LaScO3/KTaO3 heterostructure, coherently strained to (001)-oriented SrTiO3
functional: an ML model of a dielectric-dependent hybrid + SOC
remark: this method failed a lab check
band offset VBM(first layer) − VBM(second layer): 0.28 eV

La0.5Y0.5ScO3/KTaO3 heterostructure, coherently strained to (001)-oriented Ba0.5Sr0.5Zr0.25Ti0.75O3
functional: an ML model of a dielectric-dependent hybrid + SOC
remark: this method failed a lab check
band offset VBM(first layer) − VBM(second layer): 0.01 eV

β-Al0.75In0.25GaO3/β-AlGaO3 heterostructure, coherently strained to (010)-oriented β-In0.25Ga1.75O3
functional: an ML model of a dielectric-dependent hybrid + SOC
remark: this method failed a lab check
band offset VBM(first layer) − VBM(second layer): 0.01 eV

SrZr0.75Hf0.25O3/Ba0.5Sr0.5Zr0.25Sn0.75O3 on KNbO3(001)
functional: an ML model of a dielectric-dependent hybrid + SOC
remark: this method failed a lab check
band offset VBM(first layer) − VBM(second layer): 0.17 eV

BaZr0.75Ti0.25O3/CaHf0.75Ti0.25O3 on Ca0.5Pb0.5HfO3(001)
functional: an ML model of a dielectric-dependent hybrid + SOC
remark: this method failed a lab check
band offset VBM(first layer) − VBM(second layer): 0.03 eV

SrZr0.5Ti0.5O3/CaTiO3 on SrZr0.5Ti0.5O3(001)
functional: an ML model of a dielectric-dependent hybrid + SOC
remark: this method failed a lab check
band offset VBM(first layer) − VBM(second layer): -0.37 eV

CaSnO3/NaTa0.5Sb0.5O3 heterostructure, coherently strained to (001)-oriented LSAT
functional: an ML model of a dielectric-dependent hybrid + SOC
remark: this method failed a lab check
band offset VBM(first layer) − VBM(second layer): 0.05 eV

β-In0.25Ga1.75O3/β-AlIn0.5Ga0.5O3 on β-Al0.5Ga1.5O3(001)
functional: an ML model of a dielectric-dependent hybrid + SOC
remark: this method failed a lab check
band offset VBM(first layer) − VBM(second layer): -0.05 eV

KNbO3/SrZr0.5Sn0.5O3 heterostructure, coherently strained to (001)-oriented LSAT
functional: an ML model of a dielectric-dependent hybrid + SOC
remark: this method failed a lab check
band offset VBM(first layer) − VBM(second layer): 0.55 eV

SrSnO3/SrZrO3 heterostructure, coherently strained to (001)-oriented Ba0.5Pb0.5TiO3
functional: an ML model of a dielectric-dependent hybrid + SOC
remark: this method failed a lab check
band offset VBM(first layer) − VBM(second layer): -0.23 eV

Ca0.5Pb0.5Zr0.75Ti0.25O3/Ba0.5Pb0.5SnO3 heterostructure, coherently strained to (001)-oriented La0.5Y0.5ScO3
functional: an ML model of a dielectric-dependent hybrid + SOC
remark: this method failed a lab check
band offset VBM(first layer) − VBM(second layer): 1.10 eV

KNbO3/PbHf0.5Ge0.5O3 on SrTiO3(001)
functional: an ML model of a dielectric-dependent hybrid + SOC
remark: this method failed a lab check
band offset VBM(first layer) − VBM(second layer): -0.87 eV

SrSnO3/BiScO3 heterostructure, coherently strained to (001)-oriented SrTiO3
functional: an ML model of a dielectric-dependent hybrid + SOC
remark: this method failed a lab check
band offset VBM(first layer) − VBM(second layer): -1.67 eV

LaAl0.5In0.5O3/AgNb0.75Sb0.25O3 heterostructure, coherently strained to (001)-oriented PrScO3
functional: an ML model of a dielectric-dependent hybrid + SOC
remark: this method failed a lab check
band offset VBM(first layer) − VBM(second layer): -0.68 eV

β-Al0.75In0.25GaO3/β-In0.5Ga1.5O3 on β-Al0.25Ga1.75O3(010)
functional: an ML model of a dielectric-dependent hybrid + SOC
remark: this method failed a lab check
band offset VBM(first layer) − VBM(second layer): -0.04 eV

Y0.5Bi0.5ScO3/NaNb0.75Sb0.25O3 heterostructure, coherently strained to (001)-oriented LSAT
functional: an ML model of a dielectric-dependent hybrid + SOC
remark: this method failed a lab check
band offset VBM(first layer) − VBM(second layer): 1.37 eV